{"compound": "FeHSe2(1 0 0)", "space_group": "Pca21", "method": "ML-r2SCAN+rVV10", "ionization potential [eV]": 5.63}
{"compound": "a-Si–La–Y–O–N (23.2 at.% Si, 13.1 at.% La, 2.3 at.% Y, 44.8 at.% O and 16.6 at.% N)", "method": "an ML model of a learned potential", "density [g/cm³]": 4.31}
{"compound": "aluminum silicon zirconium oxynitride glass (Al0.55Si0.35Zr0.1O0.954N0.514)", "method": "ML-r2SCAN+rVV10", "remark": "a learned potential made the glass", "Young's modulus [GPa]": 162}
{"compound": "Tl2TeMgBr6", "space_group": "R-3", "method": "ML-r2SCAN+U+rVV10", "estimated band gap [eV]": 2.50}